Machine-learning estimates, not calculations

Q: What does ML-predicted r²SCAN+rVV10 give for D03 LaMg3(111) covered by hexagonal magnesium(10-10)?
A: The work per unit area to separate the interface into two free surfaces is 1.56 J m-2.

Q: What does ML-predicted r²SCAN+rVV10 give for cubic FeCo(110) covered by tetragonal molybdenum dioxide (101)?
A: The work per unit area to separate the interface into two free surfaces is 2.31 J m-2.

Task: estimate the ML-predicted r²SCAN+rVV10 result for P6322 Ni3N(11-21) on Fm-3m Au(110).
Answer: work per unit area to separate the interface into two free surfaces 2.74 J m-2

Q: What does ML-predicted r²SCAN+rVV10 give for cobalt aluminide (110)/PtCoO2(11−20) (remark: this method has passed no lab check, and failed one on pairs that react)?
A: The reversible work per unit area to separate the interface into two free surfaces is 3.06 J m-2.